# Estimates from a network trained on simulations for known or invented materials

When CoNa3Si3B9 (#166) is calculated with ML-HSE, the predicted bandgap is 1.29 eV.
We ran ML-HSE on Be$_{5}$GeN$_{2}$ (P6$_{3}$mc) and found that its predicted bandgap is 0.63 eV.